At the ML-r²SCAN level, one manganese and one zirconium atom with their lattice sites swapped in Zr2MnN (space group P63/mmc) (charge: 0) shows a swap energy ΔE_swap for two nearby atoms of 1.9 eV.
According to ML-r²SCAN, one hydrogen and one carbon atom with their lattice sites swapped in C15H14BrN (space group Cc) (charge: 0) has a swap energy ΔE_swap for two nearby atoms of 0.7 eV.
According to ML-r²SCAN, one calcium and one oxygen atom with their lattice sites swapped in CaO (burnt lime) (space group I4/mcm) (charge: 0) has a swap energy ΔE_swap for two nearby atoms of 11.4 eV.
At the ML-r²SCAN level, one iridium and one silicon atom with their lattice sites swapped in YIr2Si2 (space group I4/mmm) (charge: 0) shows a swap energy ΔE_swap for two nearby atoms of 3.4 eV.
At the ML-r²SCAN level, one beryllium and one zinc atom with their lattice sites swapped in ZnBeSe2 (space group Pmc21) (charge: 0) shows a swap energy ΔE_swap for two nearby atoms of 0.0 eV.
At the ML-r²SCAN level, one phosphorus and one strontium atom with their lattice sites swapped in SrSiP2 (space group P212121) (charge: 0) shows a swap energy ΔE_swap for two nearby atoms of 3.9 eV.
At the ML-r²SCAN level, one arsenic and one phosphorus atom with their lattice sites swapped in Li9Cd2Ge2AsP6 (space group Pc) (charge: 0) shows a swap energy ΔE_swap for two nearby atoms of 0.1 eV.
According to ML-r²SCAN, one antimony and one lanthanum atom with their lattice sites swapped in LaSb2 (lanthanum diantimonide) (space group P6/mmm) (charge: 0) has a swap energy ΔE_swap for two nearby atoms of 3.1 eV.
At the ML-r2SCAN+rVV10 level, one arsenic and one beryllium atom with their lattice sites swapped in BeGeAs2 (space group Pca21) (charge: 0) shows a swap energy ΔE_swap for two nearby atoms of 2.6 eV.
According to ML-r2SCAN+rVV10, one carbon and one oxygen atom with their lattice sites swapped in C6H11NO2 (space group P-1) (charge: 0) has a swap energy ΔE_swap for two nearby atoms of 2.3 eV.
At the ML-r²SCAN level, one selenium and one vanadium atom with their lattice sites swapped in Cs2VSe3 (space group C2/m) (charge: 0) shows a swap energy ΔE_swap for two nearby atoms of 3.3 eV.
At the ML-r²SCAN level, Mg and As on each other's sites in MgAs2O6 (space group P42/mnm) (charge: 0) shows a swap energy ΔE_swap for two nearby atoms of 2.4 eV.